1. Hf2ZrSnO8 [I-42m]: ML-DFT (r2SCAN) total integrated IR intensity 12455 km/mol
2. MoOS [Cmce]: ML-DFT (r2SCAN) total integrated IR intensity 1229 km/mol
3. F6 Mo1 Zn1 [#163]: ML-r2SCAN+U and HSE06 total integrated IR intensity 2689 km/mol
4. rubidium carbonate [#11]: ML-DFT (r2SCAN) total integrated IR intensity 2737 km/mol